According to ML-r2SCAN meta-GGA, amorphous Si50Ta25Al25 oxynitride with 32% N (remark: a learned potential made the glass) has a ΔE_form of -2.27 eV/atom.